Surrogate-model predictions

Q: What does ML-estimated r2SCAN give for mobile interstitial N in the -3 charge state in zinc-blende GaP?
A: The migration barrier is 1.52 eV.

Task: estimate the ML-estimated r2SCAN result for interstitial nitrogen diffusion in InP in F-43m (zinc-blende, charge +2).
Answer: activation energy for migration 1.5 eV

Task: estimate the surrogate r2SCAN result for the Be interstitial in the +2 charge state in ZnSe in F-43m (zinc-blende).
Answer: rate-limiting migration barrier 0.71 eV

Task: estimate the ML-estimated r2SCAN result for mobile interstitial Ga [-1] in WS2 (bulk 2H).
Answer: migration barrier 1.17 eV

Task: estimate the surrogate r2SCAN result for Ag_int(+2) in ZrSiO4 in I41/amd (zircon-type).
Answer: migration energy 0.23 eV

Task: estimate the ML-estimated r2SCAN result for As_C with a neighbouring V_C in the +3 charge state in SiC (4H).
Answer: migration enthalpy 5.74 eV

Task: estimate the ML-estimated r2SCAN result for I migration by the vacancy mechanism in TiO2 in P42/mnm (rutile, on O's site, paired with a vacancy of O, charge +3).
Answer: hopping barrier for long-range diffusion 1.89 eV

Q: What does ML-estimated r2SCAN give for vacancy-mediated Zr diffusion in ZnTe in F-43m (zinc-blende, on Zn's site, paired with a vacancy of Zn, charge -2)?
A: The activation energy for migration is 1.54 eV.